## PoS2 [P2_1/m, No. 11]
ML-r²SCAN results
hole effective mass mh*: 0.69 m₀